# Properties predicted by machine learning for materials that may not exist

| crystal | symmetry | method | E(VB) − E(VB−1) [eV] |
|---|---|---|---|
| calcium uranium nitride (Ca₃UN₄) | P2/c, monoclinic | ML-DFT (r2SCAN) | 0.020 |
| F₃OV | P4₂/nmc, tetragonal | ML-DFT (r2SCAN) | 0.001 |
| potassium sodium silver bromide (KNaAgBr₃) | P2₁/m, monoclinic | ML-r²SCAN+rVV10 | 0.008 |
| F₅NWZn | P4, tetragonal | ML-DFT (r2SCAN) | 0.007 |
| P₂Ra₂S₆ | P31m, trigonal | ML-r²SCAN+rVV10 | 0.168 |
| BaGeSe₃ | C2/m, monoclinic | ML-r²SCAN+rVV10 | 0.148 |
| Ba₃Cl₄Li₂N₂O₇ | C2/m, monoclinic | ML-DFT (r2SCAN) | 0.013 |
| Mg4ON2 | R3m | ML-r²SCAN+rVV10 | 0.008 |
| Ba₂BiCa₂OSb | I4mm, tetragonal | ML-r²SCAN+rVV10 | 0.000 |
| K₃MoO₇P | C2/m, monoclinic | ML-DFT (r2SCAN) | 0.007 |
| cesium lithium antimonide (CsLi₂Sb) | Pmmn, orthorhombic | ML-r²SCAN+rVV10 | 0.079 |
| lead magnesium iodide (PbMgI₄) | C2/m, monoclinic | ML-r²SCAN+rVV10 | 0.495 |
| Fr2K3InBr6 | C2/m | ML-r²SCAN+rVV10 | 1.314 |
| Ca₂O₁₈Sr₄Ti₃Zr₃ | R3m, rhombohedral | ML-DFT (r2SCAN) | 0.002 |
| rubidium thallium tantalum oxide (Rb₂TlTaO₄) | Imm2, orthorhombic | ML-DFT (r2SCAN) | 0.524 |
| AuSbS4 | C2/c | ML-DFT (r2SCAN) | 0.100 |
| strontium chromium fluoride (SrCrF₅) | P4/nmm, tetragonal | ML-DFT (r2SCAN) | 0.001 |
| CsPdSbSe₄ | I4/mcm, tetragonal | ML-r²SCAN+rVV10 | 0.033 |
| calcium magnesium tungsten oxide (Ca₂MgWO₆) | I4/m, tetragonal | ML-DFT (r2SCAN) | 0.004 |
| C₁₂H₂₃N₂P | Cmc2₁, orthorhombic | ML-DFT (r2SCAN) | 0.005 |
| MgZnSi2As4 | I-4 | ML-DFT (r2SCAN) | 0.081 |
| cesium thorium chloride (Cs₃ThCl₇) | Cm, monoclinic | ML-r²SCAN+rVV10 | 0.004 |
| BaBrLiO₂ | Cmc2₁, orthorhombic | ML-DFT (r2SCAN) | 0.024 |
| As₂Ca₄S | I4̄2d, tetragonal | ML-DFT (r2SCAN) | 0.001 |
| C₁₃H₁₃F₃N₂O₄S | P1̄, triclinic | ML-r²SCAN+rVV10 | 0.075 |
| H₃O₂Tl | P1̄, triclinic | ML-r²SCAN+rVV10 | 0.597 |
| potassium barium rhenium nitride (KBa₂ReN₄) | P2₁/m, monoclinic | ML-DFT (r2SCAN) | 0.003 |
| sodium tantalum silver oxide (NaTa₃Ag₂O₉) | P321, trigonal | ML-DFT (r2SCAN) | 0.001 |
| Rb2CN2 | R3 | ML-r²SCAN+rVV10 | 0.007 |
| C₂₈H₃₂SrO₉ | C2, monoclinic | ML-r²SCAN+rVV10 | 0.015 |
| Lu₂O₁₈Rb₂W₄Zr | P3̄m1, trigonal | ML-DFT (r2SCAN) | 0.000 |
| hafnium titanium oxide (HfTi₂O₆) | P4₂/mnm, tetragonal | ML-DFT (r2SCAN) | 0.260 |